A fitted model's guesses.

Compound & Method & Minimum distance across the interface d_min [angstrom] \\
\hline
cubic ZrN(100) with a hexagonal Tc(0001) overlayer & ML-r²SCAN+rVV10 & 2.26 \\